These calculated values have been blurred a little, so none is exact

## rutile SnO2, gallium atom occupying a tin site next to an oxygen vacancy
approximate HSE06 results
binding energy in the neutral charge state: 2.58 eV

## 4H-SiC, Cl on C's site next to Ga on Si's site
approximate HSE06 results
binding energy with the Fermi level at the conduction band's bottom: 0.59 eV

## Hf0.5Zr0.5O2 in hafnia's polar orthorhombic form, with Hf and Zr in alternate (001) planes, one Y atom in place of a host Hf atom adjacent to one Al atom in place of a host Hf atom
approximate HSE06 results
binding energy (positive if they attract) (Fermi level at mid-gap): 0.22 eV

## germanium, Si at a site normally held by Ge with the Sb_Ge substitutional defect as its nearest neighbour
approximate HSE06 results
binding energy (positive if they attract) (between neutral defects): -0.02 eV

## α-quartz SiO2 in P3221, F_O-N_O complex
approximate HSE06 results
remark: F_O–N_O(0) has rearranged away from the named sites; the host may rearrange around F_O(0)
neutral complex dissociation energy: 5.27 eV

## monoclinic ZrO2 in P21/c, first-neighbour pair formed by interstitial H and Si substituting for Zr
approximate HSE06 results
remark: some electrons of Si_Zr(-2) may be the host's own
binding energy when E_F lies at the conduction band's bottom: 0.35 eV

## β-Ga2O3, N on O's site next to N on O's site
approximate HSE06 results
fixed-charge binding energy (q = -2): -0.55 eV

## bulk 2H-MoS2, 1NN complex of substitutional F on the S site with the Se-on-S substitution
approximate HSE06 results
energy lowering upon pairing, F_S(+1) + Se_S(0) → F_S–Se_S(+1): -0.13 eV